Surrogate-model predictions

formula	theory	remark	result
HfSi(001) (Pnma)/RbTmO₂(10-14) (R-3m) junction	surrogate r2SCAN+rVV10	this method failed a lab check: work of separation	ideal work of separation (W_sep) 1.5 J/m^2
Ni₃Si(100) (Pm-3m)/Ge₄As₂Te₇(0001) (R-3m) junction	surrogate r2SCAN+rVV10	this method failed a lab check: work of separation	ideal work of separation (W_sep) 2.2 J/m^2
Pd₃Sn(110) (Pm-3m)/CuAlS₂(101) (I-42d) junction	surrogate r2SCAN+rVV10	this method failed a lab check: work of separation	ideal work of separation (W_sep) 1.5 J/m^2
BN(110) (F-43m)/SiC(110) (F-43m) junction	surrogate r2SCAN+rVV10	-	ideal work of separation (W_sep) 1.9 J/m^2
SbI₃(01-12) (R-3)/Si₃Ge(110) (P-4m2) [diamond structure (100)] junction	surrogate r2SCAN+rVV10	-	ideal work of separation (W_sep) 1.5 J/m^2
WC(10-10) (P-6m2)/Hf₂Ge(101) (I4/mcm) junction	surrogate r2SCAN+rVV10	-	ideal work of separation (W_sep) 3.8 J/m^2
C2/m CuAl(10-1) on P4/nmm ThOS(001)	surrogate r2SCAN+rVV10	this method failed a lab check: work of separation	ideal work of separation (W_sep) 1 J/m^2
Ta₄N₅(100) (I4/m)/NbAs(001) (I4₁md) junction	surrogate r2SCAN+rVV10	-	ideal work of separation (W_sep) 3.8 J/m^2
Ti₄O₅(101) (I4/m)/TaB(010) (Cmcm) junction	surrogate r2SCAN+rVV10	-	ideal work of separation (W_sep) 4.4 J/m^2
Nd(0001) (P6₃/mmc)/NbAs₂(20-1) (C2/m) junction	surrogate r2SCAN+rVV10	-	ideal work of separation (W_sep) 2.9 J/m^2
Ba₃SnO(100) (Pm-3m)/Ti₂C(100) (Fd-3m) junction	surrogate r2SCAN+rVV10	-	ideal work of separation (W_sep) 1.5 J/m^2
Pm-3n V3Si(100) on Fm-3m TaC(100)	surrogate r2SCAN+rVV10	-	ideal work of separation (W_sep) 3.9 J/m^2
Co₂FeAl(111) (Fm-3m)/Pt₂Si₃(0001) (P6₃/mmc) junction	surrogate r2SCAN+rVV10	-	ideal work of separation (W_sep) 5.1 J/m^2
VB(010) (Cmcm)/Ti₄O₅(101) (I4/m) junction	surrogate r2SCAN+rVV10	-	ideal work of separation (W_sep) 4.1 J/m^2
P4/mmm TiAl(110) on I4/mmm Ba4Sb2O(001)	surrogate r2SCAN+rVV10	this method failed a lab check: work of separation	ideal work of separation (W_sep) 0.8 J/m^2
Na₃OCl(110) (Pm-3m)/KErTe₂(10-14) (R-3m) junction	surrogate r2SCAN+rVV10	-	ideal work of separation (W_sep) 0.7 J/m^2
Ti₃Se₄(10-10) (P6₃/m)/NiSb(0001) (P6₃/mmc) junction	surrogate r2SCAN+rVV10	-	ideal work of separation (W_sep) 2.1 J/m^2
ZrAl₃(101) (I4/mmm)/CoPt(101) (P4/mmm) junction	surrogate r2SCAN+rVV10	-	ideal work of separation (W_sep) 3.6 J/m^2
P63/mmc PtSn(10-11) on I4/mcm Hf2Ge(101)	surrogate r2SCAN+rVV10	-	ideal work of separation (W_sep) 3.3 J/m^2
Au(110) (Fm-3m)/ScPt(111) (Pm-3m) junction	surrogate r2SCAN+rVV10	-	ideal work of separation (W_sep) 3.4 J/m^2
ScS(100) (Fm-3m)/ZrGeTe₄(010) (Cmc2₁) junction	surrogate r2SCAN+rVV10	this method failed a lab check: work of separation	ideal work of separation (W_sep) 0.6 J/m^2
Pm-3m TmIn3(110) on Fd-3m Si(110)	surrogate r2SCAN+rVV10	this method failed a lab check: work of separation	ideal work of separation (W_sep) 2.1 J/m^2
HfMo₂(111) (Fd-3m)/Zn(10-10) (P6₃/mmc) junction	surrogate r2SCAN+rVV10	-	ideal work of separation (W_sep) 3.7 J/m^2
F-43m ZnSe(110) on Pnma La2TiO5(100)	surrogate r2SCAN+rVV10	-	ideal work of separation (W_sep) 1.4 J/m^2
As(0001) (R-3m)/Mo(111) (Im-3m) junction	surrogate r2SCAN+rVV10	-	ideal work of separation (W_sep) 2.9 J/m^2
TiB₂(10-12) (P6/mmm)/TiRu(110) (Pm-3m) junction	surrogate r2SCAN+rVV10	-	ideal work of separation (W_sep) 4.5 J/m^2
Pb(001)/thortveitite-type Y₂Si₂O₇(110) stack	surrogate r2SCAN+rVV10	this method failed a lab check: a work of adhesion's change between two substrates	separation work 0.5 J/m^2
Ni(111) (Fm-3m)/V₃Sb(110) (Pm-3n) junction	surrogate r2SCAN+rVV10	-	ideal work of separation (W_sep) 4.7 J/m^2
Fm-3m Co2FeSi(110) on I41/amd Sn(100)	surrogate r2SCAN+rVV10	-	ideal work of separation (W_sep) 2.3 J/m^2
Nb₅Si₃(101) (I4/mcm)/AlGaN₂(100) (Pmc2₁) [wurtzite (11-20)] junction	surrogate r2SCAN+rVV10	this method failed a lab check: work of separation	ideal work of separation (W_sep) 2.9 J/m^2
Mn₃Ga(001) (I4/mmm)/Zn₂SnO₄(001) (Imma) [spinel (100)] junction	surrogate r2SCAN+rVV10	this method failed a lab check: work of separation	ideal work of separation (W_sep) 2.2 J/m^2
Bi₂SiO₅(100) (Cmc2₁)/BiO₂(100) (C2/c) junction	surrogate r2SCAN+rVV10	-	ideal work of separation (W_sep) 1.1 J/m^2